At the ML-r²SCAN+rVV10 level, amorphous SnO₂–Ga₂O₃–WO₃ (71.6 mol% SnO₂, 13.6 mol% Ga₂O₃, 14.8 mol% WO₃) (remark: a learned potential made the glass) shows a density of 6.36 g/cm³.
According to ML-r²SCAN+rVV10, tetragonal ordered CdSe₀.₅Te₀.₅ in P4̄m2, tetragonal has a formation energy of -0.61 eV per atom.
At the ML-r²SCAN with HSE06 band edges level, antisite Se on the Cd sublattice (Se_{Cd}) in tetragonal CdGa₂Se₄ in I4̄, tetragonal (remark: further charges may be stable) shows a transition level above valence band (+1/0) of 0.63 eV.
At the ML-r²SCAN+rVV10 level, monoclinic BaSrSnTe₃ in P2/m, monoclinic shows a hole mass of 0.98 m_e.
According to ML-r2SCAN, a (1 1 0) slab of cubic WH in Fm3̄m, cubic has a surface energy of 1.67 J/m².
According to ML-r²SCAN+rVV10 with HSE06 band edges, a RuAl (110) contact to 1L ZrS₃ (remark: this method failed a lab check) has an electron barrier of 0.21 eV.
At the ML-r2SCAN level, Ba2OI2 in Ibam shows a formation energy of -2.49 eV per atom.
According to ML-r2SCAN, rhombohedral CaThP₂ in R3̄m, rhombohedral has an electronic permittivity of 11.1.
According to ML-HSEsol, monoclinic ordered Cs₅AsS₄Br₀.₅I₁.₅ in Cm, monoclinic has a predicted band gap of 3.31 eV.
According to ML-r2SCAN, amorphous Sc₂O₃–SrO–SiO₂ (27.4 mol% Sc₂O₃, 51 mol% SrO, 21.7 mol% SiO₂) (remark: a learned potential made the glass) has a formation energy of -3.36 eV/atom.
According to ML-r²SCAN+rVV10 with HSE06 band edges, Fm-3m K2SnCl6(110) on P-3m1 SrMg2N2(0001) has a valence offset (film less substrate) of -3.05 eV.
At the ML-r2SCAN level, tetragonal Zn₆Pt₉N₅ in I4/mcm, tetragonal shows a plasma frequency of 2.79 eV.
At the ML-r2SCAN level, a Mo₃Tl/a-HfO₂ gate stack (remark: a learned potential made the glass) shows a unrelaxed work of separation of 0.96 J/m².
At the ML-r²SCAN+rVV10 with HSE06 band edges level, an AuIn₂ (111) contact to 1L PbI₂ (remark: this method failed a lab check) shows an electron barrier of -0.10 eV.
According to ML-r²SCAN+U+rVV10, triclinic Tl₂NiF₄ in P1̄, triclinic has a predicted band gap of 3.43 eV.
According to ML-r²SCAN+rVV10, a VSe₂ contact to 1L α-In₂Se₃ (octahedral In down) has a unrelaxed work of separation of 0.25 J/m².
At the ML-RPBE level, a (0 0 1) slab of tetragonal Ta₃V₇O₂₅ in P4/n, tetragonal shows an adsorption energy of CO by RPBE of -0.16 eV.
At the ML-r2SCAN level, cubic K₂PaTaO₆ in Fm3̄m, cubic shows a mean electron effective mass of 8.3 electron masses.
According to ML-r2SCAN, Sc5ZrIr4 in P4/mmm has a shear modulus of 64 GPa.
According to ML-HSE06+SOC, the In₀.₁₂₅Al₀.₇₅Ga₀.₁₂₅As/GaAs heterojunction grown on GaAs(001) (remark: this method failed a lab check) has an electron barrier from the first layer into the second of -0.19 eV.
At the ML-r²SCAN+rVV10 level, BeHfP2 in Pna21 shows a predicted band gap of 0.24 eV.
According to ML-r²SCAN with HSE06 band edges, Mg at the Cu position (Mg_{Cu}) in tetragonal CuBSe₂ in I4̄2d, tetragonal (at the defect's most favorable μ limit) (remark: further charges may be stable) has a formation energy with Fermi level in mid gap of 1.93 eV.
According to ML-r²SCAN+U, cubic LiNiF₃ in Pm3̄m, cubic (at T = 300 K) has an isotopically pure lattice thermal conductivity of 6.4 W/(m K).
At the ML-r2SCAN level, cubic NbMnFeMg in F4̄3m, cubic shows a shear modulus of 53 GPa.